Estimated by a model fitted to DFT

When Cmmm Ta5B6(010) on P63/mmc Mg(0001) is calculated with surrogate r2SCAN+rVV10, the work of separation (WoS) is 2.77 J/m². When R-3m CsICl2(10-11) on P-4m2 CdZnTe2(100) [zincblende (110)] is calculated with surrogate r2SCAN+rVV10, the work of separation (WoS) is 0.51 J/m². When P63/mmc Lu(0001) on P42/mnm Ti2N(111) is calculated with surrogate r2SCAN+rVV10, the work of separation (WoS) is 3.16 J/m². When a PtAl(110)/Mo(100) junction is calculated with surrogate r2SCAN+rVV10, the work of separation (WoS) is 4.1 J/m². We ran surrogate r2SCAN+rVV10 on a Hf₅Si₃(0001)/Ir(100) junction and found that its work of separation (WoS) is 5.47 J/m². We ran surrogate r2SCAN+rVV10 on a MoP(101̄1)/BaPd(010) junction and found that its work of separation (WoS) is 1.64 J/m². When a Ba₂Nb₅O₉(001)/PbF₂(111) junction is calculated with surrogate r2SCAN+rVV10 (remark: this method failed a lab check: work of separation), the work of separation (WoS) is 0.87 J/m². We ran surrogate r2SCAN+rVV10 on a Na(110)/Ti₂Se(010) junction and found that its work of separation (WoS) is 1.04 J/m². We ran surrogate r2SCAN+rVV10 on the interface between Pt₃Sn(111) and Sc-terminated ScB₂(112̄1) (aluminium diboride type) (remark: this method has passed no lab check, and failed one on pairs that react) and found that its interfacial cleavage energy is 3.42 J/m². When a Ti(0001)/PbTi₃O₇(001) junction is calculated with surrogate r2SCAN+rVV10 (remark: this method failed a lab check: work of separation), the work of separation (WoS) is 3.74 J/m². We ran surrogate r2SCAN+rVV10 on a Co₂MnSi(211)/TiSb₂(110) junction and found that its work of separation (WoS) is 2.65 J/m². When an YSi(111)/HfSiS(001) junction is calculated with surrogate r2SCAN+rVV10, the work of separation (WoS) is 0.99 J/m². When a Pm(0001)/LuNbO₄(221̄) junction is calculated with surrogate r2SCAN+rVV10 (remark: this method failed a lab check: work of separation), the work of separation (WoS) is 1.9 J/m². We ran surrogate r2SCAN+rVV10 on the interface between Hf(0001) and NaCl(110) (rock salt type) (remark: this method failed a lab check: a work of adhesion's change between two substrates) and found that its interfacial cleavage energy is 0.76 J/m². When Pm-3m BaNbO3(111) on Pm-3m LaB6(111) is calculated with surrogate r2SCAN+rVV10, the work of separation (WoS) is 2.66 J/m². When Cu(001) on HfSi2(111) (C49 structure) is calculated with surrogate r2SCAN+rVV10 (remark: this method has passed no lab check, and failed one on pairs that react), the interfacial cleavage energy is 3.12 J/m².